Estimated by a model fitted to DFT

With ML-DFT-HSE06, we obtain for Be incorporated on the In sublattice paired with Ga incorporated on the O sublattice in cubic In2O3 a binding energy (positive if they attract) (between neutral defects) of 3.02 eV.
Calculations on Se incorporated on the O sublattice paired with Cu in an interstitial position in wurtzite OZn with ML-predicted DFT-HSE06 yield a binding energy (positive if they attract) (Se_O(0) + Cu_i(+1) → Se_O–Cu_i(+1)) of 0.26 eV.